# Machine-learning estimates

Q: What does ML-r2SCAN+U give for monoclinic SbRhWO6 (Cc)?
A: The B/G ratio is 1.83.

Q: What does ML-r²SCAN give for La3S4 (I-43d)?
A: The B/G ratio is 2.58.

Task: estimate the ML-r2SCAN+rVV10 result for orthorhombic PrBSb2Pb4S10 (Cmc21).
Answer: B/G ratio 2.05

Q: What does ML-r²SCAN give for orthorhombic Ba2Cu3O6 (Fmmm)?
A: The B/G ratio is 2.93.

Q: What does ML-r²SCAN give for TiZn4In3 (P4/mmm)?
A: The B/G ratio is 2.53.

Task: estimate the ML-r2SCAN+rVV10 result for triclinic C8H10FeN4O6Se2 (P-1).
Answer: B/G ratio 2.30

Q: What does ML-r²SCAN give for KRbBi6Br4O8 (Amm2)?
A: The B/G ratio is 2.05.

Task: estimate the ML-r2SCAN+rVV10 result for rhombohedral As4Se2S (R-3m).
Answer: B/G ratio 1.55

Q: What does ML-r2SCAN+rVV10 give for cubic La6In2ON (Fm-3m)?
A: The B/G ratio is 1.61.

Q: What does ML-r²SCAN give for tetragonal Zr2Au4Lu2B (I4/mmm)?
A: The B/G ratio is 3.32.

Q: What does ML-r²SCAN give for triclinic Ti3ZrO8 (P-1)?
A: The B/G ratio is 2.25.

Q: What does ML-r²SCAN give for rhombohedral Fe2Rh2Zn (R-3m)?
A: The B/G ratio is 2.56.

Task: estimate the ML-r2SCAN+rVV10 result for C10H12PtN2O8S2 (P21/c).
Answer: B/G ratio 2.36

Task: estimate the ML-r²SCAN result for trigonal Sc3Co4Pd2In3 (P-3m1).
Answer: B/G ratio 1.87

Q: What does ML-r2SCAN+rVV10 give for monoclinic Cs4Zr5Pd3O18 (Pc)?
A: The B/G ratio is 1.88.

Task: estimate the ML-r²SCAN result for tetragonal Rh4GeAl5 (P4/mmm).
Answer: B/G ratio 2.12

Q: What does ML-r2SCAN+rVV10 give for monoclinic Y4PtTe2Al (P2/m)?
A: The B/G ratio is 2.03.

Q: What does ML-r²SCAN give for orthorhombic Ba3La2O5S (Cmc21)?
A: The B/G ratio is 2.95.

Task: estimate the ML-r²SCAN result for Ba4Sr3SnO9 (Pm-3n).
Answer: B/G ratio 1.92

Task: estimate the ML-r²SCAN result for orthorhombic Sr5Zr7ScBe2 (Cmmm).
Answer: B/G ratio 1.81

Q: What does ML-r2SCAN+rVV10 give for orthorhombic Sr2GaGe2AsP2 (P212121)?
A: The B/G ratio is 1.54.

Task: estimate the ML-r2SCAN+rVV10 result for hexagonal BiPdTe (P63/mmc).
Answer: B/G ratio 3.59

Task: estimate the ML-r2SCAN+rVV10 result for orthorhombic K2Mn3Te4 (Ibam).
Answer: B/G ratio 2.07

Q: What does ML-r²SCAN give for tetragonal La4Co5CuSi2Au (I-4c2)?
A: The B/G ratio is 2.99.

Task: estimate the ML-r²SCAN result for cubic Ba6IrIn (Fm-3m).
Answer: B/G ratio 1.95

Q: What does ML-r²SCAN give for monoclinic BiZr8Te15 (Pm)?
A: The B/G ratio is 1.50.

Task: estimate the ML-r²SCAN result for rhombohedral Y6InFeRu8 (R-3m).
Answer: B/G ratio 2.93

Q: What does ML-r²SCAN give for monoclinic CaAg2ZnF6 (P21/c)?
A: The B/G ratio is 3.69.

Q: What does ML-r²SCAN give for Al4GeP3 (P-4m2)?
A: The B/G ratio is 2.18.

Task: estimate the ML-r²SCAN result for tetragonal Sc2RhPd3Al4 (P-4m2).
Answer: B/G ratio 5.16

Task: estimate the ML-r²SCAN result for monoclinic La4Ag2N (C2/m).
Answer: B/G ratio 2.97

Task: estimate the ML-r2SCAN+U result for monoclinic TiNb3S6 (C2/m).
Answer: B/G ratio 1.45